Compound; Symmetry; Functional; ΔE_f [eV per atom]
monoclinic Ti₂Rb₅O₆; C2/c, No. 15; ML-r2SCAN meta-GGA; -2.36